# Machine-learning estimates for possibly hypothetical materials

Ca4LaBiTa2O12 (P21, No. 4) / ML-r2SCAN / hole eff. mass 2.85 m₀
RbAgAl2Br8 (P-3, No. 147) / ML-r2SCAN+rVV10 / hole eff. mass 4.2 m₀
Bi8Mo4S3O21 (C2) / ML-r2SCAN / hole eff. mass 4.6 m₀
ZnCTeO6 (P21/m, No. 11) / ML-r2SCAN / hole eff. mass 3.08 m₀
Fe3Mo3N6O23 (R-3, No. 148) / ML-r2SCAN+U+rVV10 / hole eff. mass 15.8 m₀
ordered Cs1.5K3Rb1.5MgCl8 (R-3m, No. 166) / ML-r2SCAN+rVV10 / hole eff. mass 8.9 m₀
KY3Tl5OsBr20 (P2/m, No. 10) / ML-r2SCAN+rVV10 / hole eff. mass 3.3 m₀
Cu4CdSrSn2S8 (C2/c, No. 15) / ML-HSE06 with spin-orbit coupling where it matters, averaged at 300 K, over all directions / HSE06 mean hole effective mass m_h* 1.03 m₀
CsCoScCl6 (C2/c) / ML-r2SCAN+U / hole eff. mass 11.2 m₀
Rb2AuInI6 (P1, No. 1) / ML-r2SCAN+rVV10 / hole eff. mass 1.67 m₀
cobalt pyroarsenate (P1, No. 1) / ML-r2SCAN+U / hole eff. mass 19.7 m₀
CrCuAs2Se9S3 (P21212, No. 18) / ML-r2SCAN+rVV10 / hole eff. mass 3.04 m₀
Ca2ZnAsN (P21/m, No. 11) / ML-r2SCAN+rVV10 / hole eff. mass 0.291 m₀
SrLaAgSe3 (C2, No. 5) / ML-r2SCAN+rVV10 / hole eff. mass 0.86 m₀
SrNiF4 (Cmc21, No. 36) / ML-r2SCAN+U+rVV10 / hole eff. mass 12.9 m₀
BaNi3V2O8(OK)2 (R-3m, No. 166) / ML-r2SCAN+U / hole eff. mass 4.7 m₀
(H3O)BF4 (P-1, No. 2) / ML-r2SCAN+rVV10 / hole eff. mass 15.3 m₀
ordered Rb0.5Li1.5Se (C2/m, No. 12) / ML-r2SCAN / hole eff. mass 1.37 m₀
Ca2MgWN4 (Pmn21, No. 31) / ML-r2SCAN / hole eff. mass 2.65 m₀
Ba3Cu2PbSeBr10 (C2/m, No. 12) / ML-r2SCAN+rVV10 / hole eff. mass 2.05 m₀
SrMoF6 (C2/m) / ML-r2SCAN+U / hole eff. mass 13.7 m₀
Mg2Sc4Al12In10O41 (C2/c, No. 15) / ML-r2SCAN / hole eff. mass 5.7 m₀
Li3Zn2SbO6 (C2/m, No. 12) / ML-r2SCAN / hole eff. mass 2.43 m₀
Na3HoCl6 (P21/c, No. 14) / ML-r2SCAN+rVV10 / hole eff. mass 4.8 m₀
LiNdCl4 (I41/a, No. 88) / ML-r2SCAN+rVV10 / hole eff. mass 2.99 m₀
bismuth niobate (C2, No. 5) / ML-r2SCAN / hole eff. mass 1.70 m₀
TlMgCoF6 (Imma, No. 74) / ML-r2SCAN / hole eff. mass 9.8 m₀
SrCuMg14O16 (Pmmm, No. 47) / ML-r2SCAN+U / hole eff. mass 3.5 m₀
AgGeF5 (C2/c, No. 15) / ML-r2SCAN / hole eff. mass 13.6 m₀
AmGa6Bi2Se8S4 (P-1, No. 2) / ML-r2SCAN / hole eff. mass 18.3 m₀
BaCd2MnTe4 (Cmcm, No. 63) / ML-r2SCAN+rVV10 / hole eff. mass 0.81 m₀
Cu3(SO3)2Cl2 (C2/m, No. 12) / ML-r2SCAN+rVV10 / hole eff. mass 3.6 m₀